Machine-learning estimates (not first-principles results)

BeAl2O4(100) with a TiAl(101) overlayer | ML-r2SCAN+rVV10 with HSE06 band edges | n-type SBH: 4.4 eV
Cr(110) on MgF2(101) (rutile structure) | ML-r2SCAN+rVV10 with HSE06 band edges | n-type SBH: 2.9 eV
Hf-terminated SrHfO3(010) with a Sn(100) overlayer | ML-r2SCAN+rVV10 with HSE06 band edges | n-type SBH: 2.3 eV
YPO4(100) with an Ag(111) overlayer | ML-r2SCAN+rVV10 with HSE06 band edges | n-type SBH: 3.6 eV
BaF2(111) with a Co(0001) overlayer | ML-r2SCAN+rVV10 with HSE06 band edges | n-type SBH: 3.3 eV
Mg2SiO4(100) with a Cr(110) overlayer | ML-r2SCAN+rVV10 with HSE06 band edges | n-type SBH: 2.7 eV
corundum-type Ga2O3(01−12) with a Rh(001) overlayer | ML-r2SCAN+rVV10 with HSE06 band edges | n-type SBH: 1.6 eV
polar orthorhombic hafnia-type ZrO2(210) with a Bi(0001) overlayer | ML-r2SCAN+rVV10 with HSE06 band edges | n-type SBH: 2.2 eV
LaScO3(001) with a Rh(111) overlayer | ML-r2SCAN+rVV10 with HSE06 band edges | n-type SBH: 2.8 eV
Sr2TiO4(001) with an Ag(001) overlayer | ML-r2SCAN+rVV10 with HSE06 band edges | n-type SBH: 1.2 eV
LiCl(110) with a Pb(111) overlayer | ML-r2SCAN+rVV10 with HSE06 band edges | n-type SBH: 3.8 eV
LiCl(110) with an Al(001) overlayer | ML-r2SCAN+rVV10 with HSE06 band edges | n-type SBH: 3.8 eV
B2O3(01−11) with a NiAl(110) overlayer | ML-r2SCAN+rVV10 with HSE06 band edges | n-type SBH: 3.3 eV
Pt(111) on LiCl(001) (rock salt structure) | ML-r2SCAN+rVV10 with HSE06 band edges | n-type SBH: 4.8 eV
rutile-type GeO2(101) with a CuZn(110) overlayer | ML-r2SCAN+rVV10 with HSE06 band edges | n-type SBH: 0.6 eV
Al2SiO5(101) with a CoAl(110) overlayer | ML-r2SCAN+rVV10 with HSE06 band edges | n-type SBH: 2.8 eV
Ir(001) on LaPO4(001) (monazite structure) | ML-r2SCAN+rVV10 with HSE06 band edges | n-type SBH: 3.9 eV
4H-type SiC(11−20) with a Ni(111) overlayer | ML-r2SCAN+rVV10 with HSE06 band edges | n-type SBH: 1.6 eV
α-cristobalite-type SiO2(101) with a Ti(0001) overlayer | ML-r2SCAN+rVV10 with HSE06 band edges | n-type SBH: 3.0 eV
K(110) on SiO2(0001) (quartz structure) | ML-r2SCAN+rVV10 with HSE06 band edges | n-type SBH: 0.6 eV
NaF(110) with an In(101) overlayer | ML-r2SCAN+rVV10 with HSE06 band edges | n-type SBH: 2.9 eV
Ce(111) on SiO2(100) (rutile structure) | ML-r2SCAN+rVV10 with HSE06 band edges | n-type SBH: 2.2 eV
KCl(001) with an In(101) overlayer | ML-r2SCAN+rVV10 with HSE06 band edges | n-type SBH: 2.7 eV
CuAlO2(01−12) with a Nb(110) overlayer | ML-r2SCAN+rVV10 with HSE06 band edges | n-type SBH: 1.7 eV